Machine-learning estimates, not calculations

formula  space group  system  functional  result
AlAs  F-43m  +1 state of Pd interstitial, zinc-blende  surrogate r2SCAN  hopping barrier for long-range diffusion 0.36 eV
HfO2  Pca21  P substituting O and migrating via a O vacancy in charge state -1, polar orthorhombic  ML-predicted r2SCAN  kinetic barrier to long-range diffusion 2.89 eV
Y3Al5O12  -  diffusing Br interstitials in the +1 charge state, garnet  ML-estimated HSE06  migration barrier 1.14 eV
ZrO2  -  -2 state of S_int, tetragonal  estimated r2SCAN  activation energy for migration 1.21 eV
Ga2O3  -  +3 state of N_O with a neighbouring V_O, β-phase  surrogate HSE06  long-range migration barrier 2.01 eV